## amorphous Fe$_{70}$Ta$_{8}$B$_{22}$ alloy
ML-r2SCAN results
remark: a learned potential made the glass; the modulus is about 15% above a fully relaxed glass's
elastic modulus: 181 GPa

## dolomite-type MgSn(BO$_{3}$)$_{2}$, carbon atom occupying an oxygen lattice site
ML-HSE06 results
remark: further charges may be stable
(1+/0) CTL above the VBM: 3.0 eV

## Y$_{5}$Tc$_{2}$Au$_{3}$ [Cmm2, orthorhombic]
ML-r2SCAN results
bulk resistivity at room temperature: 93 micro-ohm cm

## LaTaN$_{2}$ [P6$_{3}$/mmc, hexagonal]
ML-r2SCAN results
estimated band-gap energy: 0.0 eV

## C$_{10}$H$_{26}$BrKN$_{2}$O$_{6}$ [P-1, triclinic]
ML-r2SCAN+rVV10 results
CBM effective mass: 1.7 m₀

## BaWO$_{4}$-II, rhodium atom occupying a tungsten lattice site
ML-r2SCAN with HSE06 band edges results
remark: further charges may be stable
(0/1-) CTL above the VBM: 2.0 eV

## Sr$_{7}$Hf(BO$_{3}$)$_{6}$ [R-3, rhombohedral], carbon in an interstitial position, in the growth limit that most favours this defect
ML-r2SCAN with HSE06 band edges results
remark: further charges may be stable
defect formation energy at mid-gap: 4.3 eV

## Fm-3m Cu(111) on P-3m1 Nd2O2Se(01-11)
ML-r2SCAN+rVV10 results
remark: this method failed a lab check
W$_{sep}$: 1.1 J/m2

## LaPt$_{6}$B$_{2}$ [P6/mmm, hexagonal], (10-11) surface plane
ML-r2SCAN results
surface energy: 1.4 J/m2

## film of strontium metasilicate (10-1) [C2/c] on RbHoO$_{2}$(0001) [R-3m]
ML-r2SCAN+rVV10 with HSE06 band edges results
remark: 4f levels left out
VBO (SrSiO$_{3}$ − RbHoO$_{2}$): -4.6 eV

## sodium iodide (100) [Fm-3m] on tantalum nitride (100) [Fm-3m]
ML-r2SCAN+rVV10 results
remark: this method failed a lab check
W$_{sep}$: 0.5 J/m2

## Sr$_{2}$YNi$_{2}$AlO$_{7}$ [Ima2, orthorhombic]
ML-HSE06 results
ion-clamped dielectric constant: 3.7